Please note that all values here are machine-learned estimates of the indicated method's results, not actual calculations or measurements. Some random noise has been added.

The estimated r2SCAN data give the dopant segregation energy (best interface site relative to the semiconductor interior, negative if the interface is preferred) for a single Cu interstitial at the boundary between Ge(001) and a film of Rh (remark: an idealized interface) as -1.7 eV.
With the estimated r2SCAN functional, the best-site segregation energy for the B-on-Si substitution where Ir meets Si(001) (remark: an idealized interface) works out to -1.2 eV.
In estimated r2SCAN, the interface segregation energy associated with an interstitial C atom in the interfacial region of VGe2/SiGe(110) (remark: an idealized interface) is -3.01 eV.
Note on Zr (hcp) on Ge(111) with the Ru interstitial at the interface (remark: an idealized interface): interfacial segregation energy with estimated r2SCAN is -3.8 eV.
For a system consisting of the Nb interstitial at the Mg/SiGe(110) interface (remark: an idealized interface), the estimated r2SCAN dopant segregation energy is about -0.6 eV.
Applied to Se on the Si sublattice at the boundary between Si(001) and a film of amorphous In0.9P0.1O1.6 (remark: an idealized interface; a learned potential made the glass), estimated r2SCAN gives the bulk-to-interface transfer energy (dopant energy at the best interface site minus that in the semiconductor) as -1.5 eV.
The entry for the Au interstitial located at the Si(001)/Ti2N boundary (remark: an idealized interface) records the estimated r2SCAN bulk-to-interface transfer energy (dopant energy at the best interface site minus that in the semiconductor) as about -2.6 eV.
We consider the Au_i defect at an interface site in the Zr2Ag/Ge(001) stack (remark: an idealized interface), for which the estimated r2SCAN segregation energy (dopant energy at the best interface site minus that inside the semiconductor) is about -2.8 eV.
Note on B on the Ge sublattice at an interface site in the Al/Ge(001) stack (remark: an idealized interface): energy of segregation (dopant at the optimal interface site minus dopant in the semiconductor) with estimated r2SCAN is about -0.3 eV.
For one As atom in place of a host Ge atom at the plane of contact between CoSi2 (fluorite type) and Ge(111) (remark: an idealized interface), the bulk-to-interface transfer energy (dopant energy at the best interface site minus that in the semiconductor) expected from estimated r2SCAN is -1.0 eV.
The segregation energy (energy change on moving the dopant from inside the semiconductor to its most stable interface site) for substitutional Ge on the Si site at the plane of contact between Cd (hcp) and Si(111) (remark: an idealized interface), according to estimated r2SCAN, is -0.30 eV.
Estimated r2SCAN segregation energy per dopant atom for Zn at an interstitial site placed at the YGa-on-Si(111) interface (remark: an idealized interface): -3.70 eV.
Estimated r2SCAN predicts the segregation energy (negative when the best interface site is more stable than a site inside the semiconductor) for Si occupying one Ge site at the junction of Ni3Ge (Cu3Au type) and Ge(111) (remark: an idealized interface) to be -0.5 eV.
For reference, the estimated r2SCAN segregation energy (final minus initial energy as the dopant leaves the semiconductor interior for the best interface site) for P at a site normally held by Ge at the boundary between Ge(001) and a film of amorphous TiO2 (remark: an idealized interface; a learned potential made the glass) is -1.4 eV.
The estimated r2SCAN functional places the segregation energy (best interface site versus semiconductor bulk, negative values favour pile-up) for an interface between VSi2 (CrSi2 type) and Ge(110) containing one Pd atom in an interstitial position (remark: an idealized interface) at -2.19 eV.
Estimated r2SCAN puts the interfacial segregation energy (energy at the preferred interface site, taking the semiconductor interior as zero) for interstitial C at the boundary between SiGe(001) and a film of In (remark: an idealized interface) at -1.7 eV.
We report the estimated r2SCAN segregation energy (dopant energy at the best interface site minus that inside the semiconductor) for the WB (relaxed from COD 9008954)/Si(110) heterointerface hosting the Mn interstitial (remark: an idealized interface) as -2.4 eV.
The table lists the estimated r2SCAN bulk-to-interface segregation energy for interstitial H placed at the Rh-on-Ge(001) interface (remark: an idealized interface) as -1.43 eV.
